Estimates, from a fitted model

# ML-estimated C_44 [GPa]; ML-estimated volume modulus [GPa]; ML-estimated polycrystalline Young's modulus [GPa]
Cu0.95Au0.05 is 74 146 132
SnGeSe4 is 20 20.9 31.5
YTi is 32 60 74
RbLiTeO4 is 18 40.3 53
TiMoSe is 64 116 175
CsKCl2 is 5.3 17.1 21.8
F is 1.7 4.01 8.9
Ni0.8Au0.2 is 100 181 182
GeIr3 is 100 303 279
Cs2FeCl5 is 5.7 14.3 17.6
Mn2O is 71 117 159
Ti1.0032Sc0.0528Fe1.839Ru0.105 is 75 185 206
Y0.8Tb0.2 is 24 39.7 59
Fe4Sn3Ni2 is 51 123 142
CoLi2B2C is 74 115 203
Ca3Mg2Nb2SiO12 is 60 134 168
KCl0.63Br0.37 [Fm-3m] is 6.2 17.5 22.0
Y0.66Ni0.34 is 22 57 52
Ca2Ho3AsPb3O11 is 41 83 97
Te0.42Ni3.58 is 90 167 181
Sc5Os3 is 46 140 130
ScV is 39 86 88
Sc2C0.7N0.3 is 39 103 139
Pt0.8Co0.2 is 100 255 229
Nb0.3Mo0.7 is 79 239 249
KCdH3 is 15 22.1 38.0
LiAgSO4 is 15 52 43.7
Sb3Te5 is 24 35.9 45.8
ZrGeN2 is 71 146 206
Ga0.616Ta0.08Al0.264Ni3.04 is 120 185 211
K3ScCl6 is 8 17.6 23.9
CsBaF3 is 14 36.6 42.0